compound  method  remark  static relative permittivity ε<sub>r</sub>
amorphous Ge30Te57Se13  ML-r2SCAN meta-GGA  a learned potential made the glass  22.5
amorphous Sr-Zr-O (cation ratio Sr:Zr = 64:36)  ML-r2SCAN meta-GGA  a learned potential made the glass  15.7
amorphous germanium-selenium-sulfur (39 at.% Ge, 27 at.% Se and 34 at.% S)  ML-r2SCAN meta-GGA  a learned potential made the glass  10.5
amorphous Sr56Hf31Zr13 oxide  ML-r2SCAN meta-GGA  a learned potential made the glass  15.3
amorphous tantalum-tellurium-selenium (11 at.% Ta, 52 at.% Te and 37 at.% Se)  ML-r2SCAN meta-GGA  a learned potential made the glass  24.8
amorphous Si86Mg14 oxynitride with 6% N  ML-r2SCAN meta-GGA  a learned potential made the glass  4.82
amorphous Ta-Mg-O (cation ratio Ta:Mg = 71:29)  ML-r2SCAN meta-GGA  a learned potential made the glass  16.6
amorphous Al-B-P-O (cation ratio Al:B:P = 66:18:16)  ML-r2SCAN meta-GGA  a learned potential made the glass  6.33
amorphous Si80Co20 oxynitride with 50% N  ML-r2SCAN meta-GGA  a learned potential made the glass  7.46
amorphous Bi-Te-La-O (cation ratio Bi:Te:La = 47:40:13)  ML-r2SCAN meta-GGA  a learned potential made the glass  23.1
amorphous Si/Sc-doped La<sub>2</sub>O<sub>3</sub> (16 cation % Si and 3 cation % Sc)  ML-r2SCAN meta-GGA  a learned potential made the glass  22.9
amorphous arsenic-tellurium-selenium (48 at.% As, 16 at.% Te and 36 at.% Se)  ML-r2SCAN meta-GGA  a learned potential made the glass  14.8
amorphous Al40Nb33Hf27 oxide  ML-r2SCAN meta-GGA  a learned potential made the glass  15.7
amorphous W<sub>27.1</sub>Zr<sub>3</sub>O<sub>34.9</sub>N<sub>34.9</sub>  ML-r2SCAN meta-GGA  a learned potential made the glass  19.2
amorphous (Sr<sub>0.51</sub>Ba<sub>0.49</sub>)O  ML-r2SCAN meta-GGA  a learned potential made the glass  16.0
amorphous Si61Al17Ge11Na11 oxide  ML-r2SCAN meta-GGA  a learned potential made the glass  5.01
amorphous Si<sub>25</sub>Ca<sub>10.4</sub>Zr<sub>7.8</sub>O<sub>18.8</sub>N<sub>38.1</sub>  ML-r2SCAN meta-GGA  a learned potential made the glass  13.1
amorphous Al49Y26B25 oxide  ML-r2SCAN meta-GGA  a learned potential made the glass  9.8
amorphous Al-Si-Y-O (cation ratio Al:Si:Y = 46:32:22)  ML-r2SCAN meta-GGA  a learned potential made the glass  8.7
amorphous Al/Te-doped SiO<sub>2</sub> (11 cation % Al and 6 cation % Te)  ML-r2SCAN meta-GGA  a learned potential made the glass  4.33
amorphous Si<sub>24.6</sub>Ca<sub>21.8</sub>O<sub>18.8</sub>N<sub>34.8</sub>  ML-r2SCAN meta-GGA  a learned potential made the glass  11.8
amorphous Al-Y-Sr-O (cation ratio Al:Y:Sr = 65:19:16)  ML-r2SCAN meta-GGA  a learned potential made the glass  10.8
amorphous Al85Co15 oxide  ML-r2SCAN meta-GGA  a learned potential made the glass  9.2
amorphous Zr37Ti24Lu21Pb18 oxide  ML-r2SCAN meta-GGA  a learned potential made the glass  22.0